ML-r2SCAN+rVV10 predicts that amorphous Si37Al34Sn29 oxide (remark: a learned potential made the glass) has an E-modulus of 100 GPa.
ML-r2SCAN+rVV10 gives amorphous Si0.72Al0.16Ge0.12O0.787N0.756 (remark: a learned potential made the glass) an E-modulus of 156 GPa.
ML-r2SCAN+rVV10 predicts that amorphous 79.6HfO2–10.5Nb2O5–9.9BaO (mol%) (remark: a learned potential made the glass) has an E-modulus of 119 GPa.
ML-r²SCAN gives amorphous Fe61Co11Sb17Zr11 (remark: a learned potential made the glass; the modulus is about 15% above a fully relaxed glass's) an E-modulus of 105 GPa.
ML-r2SCAN+rVV10 predicts that amorphous Ge45Ti20Se35 (remark: a learned potential made the glass) has an E-modulus of 55 GPa.
ML-r2SCAN+rVV10 gives amorphous In82Ga9Al9 oxide (remark: a learned potential made the glass) an E-modulus of 111 GPa.
ML-r²SCAN gives amorphous Fe36Zr34Ni20Ga10 (remark: a learned potential made the glass; the modulus is about 15% above a fully relaxed glass's) an E-modulus of 100 GPa.
ML-r2SCAN+rVV10 gives amorphous Si66N34 (mass density 2.565 g cm⁻³) (remark: a learned potential made the glass) an E-modulus of 162 GPa.
ML-r2SCAN+rVV10 gives amorphous W59H41 at 1.743 g/cm³ (remark: a learned potential made the glass) an E-modulus of 167 GPa.
ML-r2SCAN+rVV10 gives amorphous 51.7CaO–33.3SiO2–14.9Y2O3 (mol%) (remark: a learned potential made the glass) an E-modulus of 83 GPa.
ML-r2SCAN+rVV10 predicts that amorphous Si14Ge86 (remark: a learned potential made the glass) has an E-modulus of 84 GPa.
ML-r2SCAN+rVV10 predicts that amorphous Si50Mo50 oxynitride with 16% N (remark: a learned potential made the glass) has an E-modulus of 73 GPa.
ML-r2SCAN+rVV10 gives amorphous Y62Sn13Te25 (remark: a learned potential made the glass) an E-modulus of 55 GPa.
ML-r2SCAN+rVV10 predicts that amorphous Si0.63Mg0.17Al0.1Y0.1O0.938N0.528 (remark: a learned potential made the glass) has an E-modulus of 136 GPa.
ML-r2SCAN+rVV10 gives amorphous Si29Te71 (remark: a learned potential made the glass) an E-modulus of 16 GPa.
ML-r2SCAN+rVV10 gives amorphous Zn49Al39Sb12 oxide (remark: a learned potential made the glass) an E-modulus of 113 GPa.